| crystal | space group | case | method | remark | result |
|---|---|---|---|---|---|
| Eu–β-Ga2O3(001) interface | - | - | ML-r2SCAN with HSE06 band edges | this method failed a lab check | n-type barrier height -0.11 eV |
| Fr3H2Cl | P-3m1 | substitutional Se impurity at the Cl site | ML-r2SCAN+rVV10 with HSE06 band edges | further charges may be stable | trap level E_t − E_v (0/1-) 1.36 eV |
| Ba2NiCu7 | P-4m2 | - | ML-r²SCAN | - | predicted band-gap energy 0.00 eV |
| Hf3AlAg2Ga3 | P-62m | - | ML-r²SCAN | - | predicted band-gap energy 0.00 eV |
| Mg3Se4 | P-421m | - | ML-r²SCAN | - | r2SCAN electronic dielectric constant 4.76 |
| HgTiTeO6 | P-1 | - | ML-r²SCAN | - | static dielectric constant κ 16.4 |
| BaSe2GeS4 | P3221 | substitutional Cl impurity at the Se site, at the allowed chemical potentials that minimize its formation energy | ML-r2SCAN with HSE06 band edges | further charges may be stable | formation energy with the Fermi level at midgap 1.20 eV |
| (10-2)-oriented Ti3Zr2Mo surface | P21/m | - | ML-r²SCAN | - | work function 3.46 eV |
| SrS(100) (Fm-3m) grown on CuAlO2(10-10) (P63/mmc) | - | - | ML-r2SCAN+rVV10 with HSE06 band edges | - | valence band offset (SrS relative to CuAlO2) 0.65 eV |
| Ta2Ni–Si(111) interface | - | - | ML-r²SCAN | - | γ_int 0.09 J/m2 |
| C10H8CoBr8O2 | P-1 | - | ML-HSE06 | - | predicted band-gap energy 3.55 eV |
| Ti3SnO7 | P-1 | - | ML-r²SCAN | - | optical permittivity ε_opt 6.44 |